Estimates, from a fitted model

Columns: ML-estimated highest phonon frequency [cm⁻¹]; ML-estimated isotropic shear modulus [GPa]; ML-estimated mean atomic volume [Å³]; ML-estimated bulk modulus [GPa]; ML-estimated heat conductivity [W/m·K]
Sc₃Si₆N₁₁ = 1069, 120, 10.8, 194, 14
AgH (silver monohydride) = 1050, 19.0, 11.3, 55, 3.5
Fe₆Ge₂.₂₈P₀.₇₂ = 390, 54, 12.2, 156, 7.5
Sr₁₁Ge₂N₁₀ (P4₂/mnm) = 698, 31.9, 19.4, 70, 2.1
Sc₀.₈Ce₀.₂NiSi (Pnma) = 383, 69, 15.5, 122, 11
AlAs₂ = 365, 42.5, 21, 63, 6.0
CuS4O10 = 1244, 14.0, 13.9, 21.6, 3.1
Mo₀.₉₁W₁.₀₉Se₄ = 343, 35.8, 20, 47.7, 24
Sr2CaOsO6 = 768, 50, 13.6, 138, 2.6
LiCa₂IO₆ = 739, 55, 11.8, 98, 2.3
Ag₆PS₅F (F-43m) = 553, 11.9, 19.7, 48.1, 0.28
Sr2Fe0.8Ni0.2TeO6 = 759, 62, 12.5, 151, 3.2
Cs2Ba3S4O16 = 1207, 15.8, 16.7, 33.9, 1.2
BaFe₂Mo₃O₁₀ = 819, 43.2, 13.5, 96, 2.7
NaCo₀.₈₈Al₀.₁₂O₂ = 599, 83, 9.7, 147, 7.7
K₀.₇₂Rb₀.₂₈Cl = 156, 8.9, 33, 17.6, 2.9